Estimates from a network trained on simulations for known or invented materials.

[ML-r2SCAN meta-GGA] intermetallic LaErPt4(1 1 0) [F-43m]: work function Φ = 3.7 eV